* Ag2Pd5Si3 in P4/mmm: ML-DFT (r2SCAN) interband ε2 (1.5 eV) 20
* Ag2Au4HoY2 in P2/m: ML-DFT (r2SCAN) interband ε2 (1.5 eV) 18
* Ga11La5Ni6 in Cmmm: ML-DFT (r2SCAN) interband ε2 (1.5 eV) 30
* Ca4IrRu in C2/c: ML-DFT (r2SCAN) interband ε2 (1.5 eV) 18
* Au4Mg7Pt23 in Cmmm: ML-DFT (r2SCAN) interband ε2 (1.5 eV) 31
* Y6AuGe5 in Cmmm: ML-DFT (r2SCAN) interband ε2 (1.5 eV) 23
* Ag5SnSr4 in P-31m: ML-DFT (r2SCAN) interband ε2 (1.5 eV) 18
* La5Ni4Si6 in Immm: ML-DFT (r2SCAN) interband ε2 (1.5 eV) 18
* AsCa2Ir3Si2 in P3m1: ML-DFT (r2SCAN) interband ε2 (1.5 eV) 16
* Cu8GaPo2 in I4122: ML-DFT (r2SCAN) interband ε2 (1.5 eV) 25
* BaIrSn in P4/nmm: ML-DFT (r2SCAN) interband ε2 (1.5 eV) 18
* AlMg3Rh4 in P4/mmm: ML-DFT (r2SCAN) interband ε2 (1.5 eV) 11
* AlBaRh in P213: ML-DFT (r2SCAN) interband ε2 (1.5 eV) 19
* In2MgPd9 in P4/mmm: ML-DFT (r2SCAN) interband ε2 (1.5 eV) 23
* NiPt3Si in Pmma: ML-DFT (r2SCAN) interband ε2 (1.5 eV) 31
* CeIrP2 in R-3m: ML-DFT (r2SCAN) interband ε2 (1.5 eV) 22